Surrogate-model predictions

monoclinic HfO2, Ta at a site normally held by Hf adjacent to Se at a site normally held by O by surrogate HSE06 (remark: shallow levels aren't counted) => -1/-2 thermodynamic level (from VBM) 5.63 eV
β-Si3N4, one Zr atom in place of a host Si atom and Sc on the Si sublattice side by side by surrogate HSE06 => binding energy (attraction positive) for Sc_Si(0) + Zr_Si(0) → Sc_Si–Zr_Si(0) 0.15 eV
rutile SnO2, Te substituting for O paired with an extra, interstitial Be atom by estimated HSE06 (remark: shallow levels aren't counted) => +8/+6 level, VBM-referenced 0.06 eV
CuAu-I ordered InGaAs2 (P-4m2), substitutional K on the In site in the first coordination shell of Sn on the In sublattice, an ordered alloy by estimated HSE06 (remark: shallow levels aren't counted) => (0/-1) level measured from the valence band maximum 0.11 eV
wurtzite GaN, one Ca atom in place of a host Ga atom with Cl on the N sublattice as its nearest neighbour by ML-predicted HSE06 => binding energy of the pair in charge state +1 1.3 eV
CaF2 (Fm-3m), migration of interstitial tin, fluorite-type, charge +4 by ML-r2SCAN => migration enthalpy 2.68 eV
anatase TiO2, nearest-neighbor pair of a C interstitial and Ta in place of one Ti atom by estimated HSE06 (remark: shallow levels aren't counted) => +1/0 ionization level above the VBM 3.45 eV
θ-Al2O3 (C2/m), Mg_Al-Ti_Al pair by ML-predicted HSE06 => neutral binding energy 3.76 eV
3C-SiC, Bi occupying one C site immediately neighbouring a vacancy on the C sublattice by ML-HSE06 (remark: shallow levels aren't counted) => ε(+1/0) − E_V 1.77 eV
wurtzite AlN (P63mc), S on the N site beside an Ag_Al substitution by estimated HSE06 => binding energy (positive if they attract) (Ag_Al(-1) + S_N(+1) → Ag_Al–S_N(0)) 1.17 eV
c-In2O3, interstitial Li next to interstitial O by estimated HSE06 => stabilization energy of the pair in Li_i(+1) + O_i(+1) → Li_i–O_i(+2) -0.2 eV
Ge, Ni on the Ge site paired with a Ge vacancy in charge state +2, diamond-cubic by estimated HSE06 => migration enthalpy 1.14 eV
beta-Ga2O3 (C2/m), extra Co atom between lattice sites next to N on the O sublattice by surrogate HSE06 (remark: shallow levels aren't counted) => ε(+2/+1) above the valence band maximum 1.41 eV
monoclinic ZrO2, nearest-neighbor pair of strontium substituting for zirconium and indium at a zirconium site by ML-predicted HSE06 (remark: shallow levels aren't counted) => transition level below conduction band (-1/-3) 3.46 eV
diamond cubic Si (Fd-3m), Be interstitial immediately neighbouring the Ag_Si substitutional defect by estimated HSE06 (remark: shallow levels aren't counted) => transition level above valence band (+1/0) 0.34 eV
zinc-blende GaAs, nearest-neighbour pair of a vacancy left by a missing As atom and a single Ni interstitial by ML-predicted HSE06 => binding energy at E_F = mid-gap 0.98 eV
InGaZnO4 (P2/m), Sn on In's site next to interstitial N, an ordered alloy by ML-predicted HSE06 => pair binding energy (Sn_In(+1) + N_i(+2) → Sn_In–N_i(+3)) -0.92 eV
cubic Sc2O3 (Ia-3), vacancy of Sc next to a vacancy of Sc by ML-HSE06 => binding energy with pair and constituents neutral 1.58 eV
2H-WSe2 (P63/mmc), nearest-neighbour configuration of a single Hf atom replacing W and the Be_W substitutional defect by surrogate HSE06 => energy released by the reaction Be_W(-1) + Hf_W(-2) → Be_W–Hf_W(-3) -0.13 eV
LiTaO3, Au on interstitial sites, q = +1, rhombohedral by ML-r2SCAN => migration barrier 1.43 eV
h-BN (P63/mmc), complex of Re substituting for B and Si replacing a B atom by ML-HSE06 => complex binding energy, Re_B(0) + Si_B(0) → Re_B–Si_B(0) 1.29 eV
zinc-blende ZnS, single Co interstitial immediately neighbouring B substituting for Zn by estimated HSE06 => charge-neutral pair binding energy 1.55 eV
cuprite (Cu2O), Ga on Cu's site next to interstitial Li by ML-HSE06 (remark: shallow levels aren't counted) => transition level above valence band (+1/0) 1.8 eV
zinc-blende InP (F-43m), As on P's site next to interstitial F by surrogate HSE06 (remark: shallow levels aren't counted) => +1/-1 thermodynamic level (from VBM) 0.35 eV